Machine-learning estimates, not calculations

compound & symmetry & case & theory & remark & E(-2/-3) - E_VBM [eV] \\
\hline
monoclinic hafnium oxide & P21/c & manganese interstitial defect paired with a native oxygen interstitial & estimated HSE & shallow levels aren't counted & 4.81 \\